# A fitted model's guesses for materials that may not exist (not calculations)

ML-r²SCAN run on B₂Nb₂Sm (Fddd, no. 70) finished: electrical resistivity at 300 K = 59 μΩ-cm
ML-r2SCAN+rVV10 run on GeS₅TaTl (P-1, no. 2), Ge–Ta antisite pair, charge: 0 finished: close anti-site pair energy = 1.4 eV
ML-HSE run on yttrium(III) selenide (Y₂Se₃) (C2/m, no. 12), (131) surface plane, from the bulk band edges finished: ionisation energy = 5.7 eV
ML-r2SCAN+rVV10 run on As₃CuGe₂ (Cc, no. 9), As–Ge antisite pair, charge: 0 finished: close anti-site pair energy = 0.8 eV
ML-r²SCAN run on In (I4/mmm), dilute Fe solute finished: solution energy referenced to the solute's elemental chemical potential = 1.4 eV
ML-DD-RSH-CAM run on C₆H₃KN₈O₉ (P-1, no. 2), oxygen vacancy defect (remark: further charges may be stable) finished: ε(1+/0) − E_v = 1.5 eV
ML-r2SCAN+rVV10 run on As₂Ru₈Sn₂TiZr (P4₂/mnm, no. 136) finished: shear elastic modulus = 102 GPa
ML-r2SCAN with HSE06 band edges run on Ca7NbSi4O17F (Pc), Ga on Si's site (remark: further charges may be stable) finished: acceptor ionization energy (0/1-) = 1.3 eV
ML-r2SCAN+rVV10 run on Rb2NaSmCl6 (Fm-3m) finished: hole effective mass = 2.2 m_e
ML-GGA-PBEsol run on molybdenum mononitride (MoN) (P-6m2, no. 187), (11-23) surface plane finished: surface energy σ = 2.1 J/m^2
ML-HSE run on Be3Co4Ge3O12Se (P-43n) finished: optical dielectric constant = 3.3
ML-r2SCANh run on Be₅N₄Ti (Pnnm, no. 58) finished: enthalpy of formation = -1.2 eV atom⁻¹
ML-r²SCAN run on Au₃Ba in contact with amorphous ZrO₂ (remark: a learned potential made the glass; this method failed a lab check) finished: effective work function (EWF) = 3.6 eV
ML-r²SCAN run on PrSn (001) (Cmcm, no. 63) finished: E_vac − E_F = 3.4 eV
ML-r²SCAN run on a-Co₀.₆₉C₀.₁₇B₀.₀₈P₀.₀₆ (remark: a learned potential made the glass; the modulus is about 15% above a fully relaxed glass's) finished: elastic modulus = 180 GPa
ML-r2SCAN+rVV10 run on Al(001) on a SrO(001) substrate (remark: this method failed a lab check) finished: work of separation W_sep = 1.0 J/m^2